Estimates, from a fitted model

# ML-estimated energy gap [electron volts]; ML-estimated thermal conductivity κ [W/(cm K)]
HgO4SnSr: 3.0 0.020
BiYSbBrO4: 2.2 0.015
Si4.1145P4.1145Pd1.625Sn3.146: 0.8 0.072
CrCl1.2O1.8: 1.5 0.024
SrErClO2: 5.6 0.031
MnZnSi2N4 (Pna2_1): 3.7 0.12
Rb4Zr3Se15: 1.8 0.009
aluminium iodate: 4.3 0.016
Li0.94Ag0.06InS2 (lithium silver indium sulfide): 3.2 0.039
GeBiIO2: 1.9 0.010
TlHfAgSe3 (thallium hafnium silver selenide) (Cmcm): 1.0 0.0052
Nd0.97Ga0.03HSe: 1.8 0.025
Ge2Sb2Te2O3: 1.1 0.012
Cu4Mg(SiSe3)2: 2.1 0.010
Cu6GePS8: 1.7 0.019
Ag2Fe2BaGeS6: 1.6 0.0069
KGeN: 2.1 0.042
Sm2Mn0.85Hg0.15CoO6: 1.4 0.021
In2Sr3As4O16: 3.8 0.022
BeGa2S4 (beryllium gallium sulfide): 3.8 0.058
Sr0.31Pb0.69Se: 1.2 0.009
Rb2TiCu2Se4 (rubidium titanium copper selenide): 1.8 0.010
FeTiSbO6: 2.2 0.078
N4H8Cl3WO2 (P-1): 3.4 0.014
SnSe0.87S0.1I0.006Cl0.024: 0.9 0.009
MgFeGaO4 (magnesium iron gallium oxide): 2.5 0.080
Pt0.7Zn0.3CaO2 (platinum zinc calcium oxide): 1.7 0.027
SnZr0.1Ti0.9Se3: 0.66 0.009
H2Se: 4.2 0.042
LiSm2CrO5 (lithium samarium chromium oxide): 3.0 0.024
CuAl0.87Tl0.13S2: 3.0 0.018
Cu4TiSe3.8S0.2: 1.2 0.011